trigonal Ca₂FeSbS₆ (space group P31m); ML-r2SCAN+U (remark: without LO-TO splitting); highest phonon wavenumber at q = 0 (without LO–TO splitting) 358 cm⁻¹
orthorhombic Ag₃SBr (silver sulfobromide) (space group Cmcm); ML-DFT (r2SCAN) (remark: without LO-TO splitting); highest phonon wavenumber at q = 0 (without LO–TO splitting) 283 cm⁻¹
monoclinic LuYO₃ (space group C2); ML-DFT (r2SCAN) (remark: without LO-TO splitting); highest phonon wavenumber at q = 0 (without LO–TO splitting) 594 cm⁻¹
RaSi3SnB2O15 (space group R-3); ML-DFT (r2SCAN) (remark: without LO-TO splitting); highest phonon wavenumber at q = 0 (without LO–TO splitting) 1292 cm⁻¹